cubic ScRhPbO4 (Fd-3m, cubic) was studied in ML-DFT (r2SCAN) (remark: without LO-TO splitting), where its highest phonon wavenumber at q = 0 (without LO–TO splitting) equals 648 1/cm.